Crystal	Symmetry	Case	Method	Remark	Result
ZnAl2O4	Fd-3m	O-site As	ML-HSE	further charges may be stable	transition level above valence band (+1/0) 2.9 eV
amorphous SiO2/HfO2 with a mixed-oxide dipole layer (75% Ga, 25% Ge)	-	-	ML-r²SCAN	a learned potential made the glass; this method failed a lab check; the HfO2 is largely crystalline	threshold shift 0.11 V
Ca2P2S6	P21/c	S-site O, at the defect's most favorable μ limit	ML-r2SCAN with HSE06 band edges	further charges may be stable	formation energy with Fermi level in mid gap 0.5 eV
Ba2Au5Sn3	Ibam	-	ML-r²SCAN	-	estimated band gap 0.0 eV
I41/amd BaCu2O2(001) on P63/mmc MoSe2(0001)	-	-	ML-r2SCAN+rVV10 with HSE06 band edges	-	valence offset (film less substrate) 0.3 eV
Ag2In2Te3Se	C2	-	ML-HSE	-	electronic permittivity 8
Zr2Pd/silicon (110), with C segregation	-	-	ML-r²SCAN	-	interface energy -0.3 J/m²
largely disordered AgPb on amorphous ZrO2	-	-	ML-r²SCAN	a learned potential made the glass	unrelaxed work of separation 0.3 J/m²
BaInGe	P63/mmc	In and Ba on each other's sites, charge: 0	ML-r²SCAN	-	energy to exchange two nearby atoms 2.4 eV
TmAgGe	F-43m	-	ML-r2SCAN+rVV10	-	bulk modulus 91 GPa
SrPb2S3	Immm	neutral S vacancy, S-rich	ML-r2SCAN+rVV10	-	formation energy 3.2 eV
interface of In0.5625Ga0.4375As0.5Sb0.5 with AlAs0.3125Sb0.6875, pseudomorphic on AlP0.25Sb0.75(110)	-	-	ML-HSE06 with spin–orbit coupling	this method failed a lab check	electron barrier from the first layer into the second 0.7 eV
melt-quenched amorphous Si0.65Ge0.21Al0.14O1.93	-	-	ML-r²SCAN	a learned potential made the glass	static dielectric constant 4.5
tetragonal zinc tin arsenide (110)/cubic beryllium sulfide (110)	-	-	ML-r2SCAN+rVV10 with HSE06 band edges	-	valence offset (film less substrate) 2.0 eV
monolayer phosphorene on NbC(100)	-	-	ML-r2SCAN+rVV10	-	unrelaxed work of separation 0.9 J/m²
sodium chloride (110)/tin (100) interface	-	-	ML-r2SCAN+rVV10 with HSE06 band edges	-	electron barrier 3.0 eV
Ra3Sr3Sb2N2	P63/mmc	Ra vacancy defect, at the defect's most favorable μ limit	ML-r2SCAN+rVV10 with HSE06 band edges	further charges may be stable	formation energy with Fermi level in mid gap 1.4 eV
Ca8Mg8Tl8GaPd12Pt3	P-4m2	(112) slab	ML-r²SCAN	-	work function 3.6 eV
Mg2Si2Sb3P	C2	(31-1) surface	ML-r2SCAN+rVV10	-	surface energy 0.7 J/m²
Lu4In2Hg2B5Ir12	Cmcm	neutral Ir vacancy defect, Ir-rich growth conditions	ML-r²SCAN	-	formation energy 1.0 eV
HgBeTe2	Pmc21	at 300 K	ML-r2SCAN+rVV10	-	isotopically pure lattice thermal conductivity 2.1 W/(m K)
AgBi2Se3Cl	P21/m	Bi-site Pb	ML-r2SCAN+rVV10 with HSE06 band edges	further charges may be stable	transition level above valence band (0/-1) 0.0 eV
Tl2ReTcS4	R-3	-	ML-r2SCAN and r2SCAN+rVV10	-	static dielectric constant 21
Sr2Pt2Pd	C2/c	(211) surface	ML-r²SCAN	-	adsorption energy of NH3 by r2SCAN -0.9 eV